These calculated values have been blurred a little, so none is exact.

Q: What is the approximate HSE energy at the As site in the second atomic layer of In0.5Al0.5As relative to the main interface site for carbon substituted for arsenic at the interface of In0.5Al0.5As grown on In0.5Ga0.5As(001) (incorporated dose: 1.44x10^14 at/cm2)? A: 0.02 eV.
Turning to the Sr_{Hf}–Cu_{i} complex in monoclinic hafnium(IV) oxide (P2_1/c), the approximate HSE pair binding energy (energy released on pairing) for (Sr_{Hf}–Cu_{i})′ formed from Sr_{Hf}′′ + Cu_{i}^• amounts to about 0.65 eV.
Question: For a Mo (100) contact to 1L-Bi2Se3 (remark: the sheet didn't stay whole; this method failed a lab check: a barrier's change between two contacts, against spectra), what is the EF − Ev at the interface in approximate r2SCAN+rVV10 with HSE06 band edges? Answer: 1.22 eV.
For reference, the approximate r²SCAN energy change on moving from the main interface site to an interstitial site in the interior of Si0.75Ge0.25 for the O interstitial at the interface between the Si layer and the underlying Si0.75Ge0.25(001) (incorporated dose: 1.66x10^14 at/cm2) (remark: the alloy is an ordered stand-in; a nearly equal site gives another shift) is about -0.02 eV.
Approximate r2SCAN+rVV10 with HSE06 band edges | MgTiO3 (01-12) (R-3)/Rb3AuO (110) (Pm-3m) | band offset CBM(MgTiO3) − CBM(Rb3AuO) | 1.6 eV
Note on the Si0.75Ge0.25/Si(001) heterojunction with Te on an interfacial Ge or Si site (incorporated dose: 0.84x10^14 at/cm2) (remark: the alloy is an ordered stand-in): energy of segregation from the silicon interior to the interface with approximate r²SCAN is 0.00 eV.
